{"formula": "1L-GaS/Ag(111) interface", "xc": "ML-r2SCAN+rVV10 with HSE06 band edges", "remark": "this method failed a lab check", "electron injection barrier [eV]": 0.46}
{"formula": "1L-SnS/Pb(100) interface", "xc": "ML-r2SCAN+rVV10 with HSE06 band edges", "remark": "this method failed a lab check", "electron injection barrier [eV]": 0.83}
{"formula": "1L-Bi2Se3/Ta2Se interface", "xc": "ML-r2SCAN+rVV10 with HSE06 band edges", "remark": "this method failed a lab check", "electron injection barrier [eV]": -0.78}
{"formula": "1L-GaTe/Ir(100) interface", "xc": "ML-r2SCAN+rVV10 with HSE06 band edges", "remark": "this method failed a lab check", "electron injection barrier [eV]": 0.92}
{"formula": "1L-α-In2Se3 (octahedral In down)/Ru(10-11) interface", "xc": "ML-r2SCAN+rVV10 with HSE06 band edges", "remark": "this method failed a lab check", "electron injection barrier [eV]": -0.09}
{"formula": "monolayer MoSSe (Se side down) on HfSiS", "xc": "ML-r2SCAN+rVV10 with HSE06 band edges", "remark": "this method failed a lab check", "electron injection barrier [eV]": 1.17}
{"formula": "monolayer PtS2 on Sb(0001)", "xc": "ML-r2SCAN+rVV10 with HSE06 band edges", "remark": "this method failed a lab check", "electron injection barrier [eV]": 0.45}
{"formula": "monolayer Bi2Te3 on In(001)", "xc": "ML-r2SCAN+rVV10 with HSE06 band edges", "remark": "this method failed a lab check", "electron injection barrier [eV]": -0.75}
{"formula": "monolayer InSe on TiN(110)", "xc": "ML-r2SCAN+rVV10 with HSE06 band edges", "remark": "this method failed a lab check", "electron injection barrier [eV]": 0.64}
{"formula": "1L-ZrSe2/Pt3Sn(111) interface", "xc": "ML-r2SCAN+rVV10 with HSE06 band edges", "remark": "this method failed a lab check", "electron injection barrier [eV]": 0.33}
{"formula": "1L-WSSe (Se side down)/ZrSiTe interface", "xc": "ML-r2SCAN+rVV10 with HSE06 band edges", "remark": "this method failed a lab check", "electron injection barrier [eV]": 1.62}
{"formula": "1L-arsenene/Ir(110) interface", "xc": "ML-r2SCAN+rVV10 with HSE06 band edges", "remark": "this method failed a lab check", "electron injection barrier [eV]": 0.93}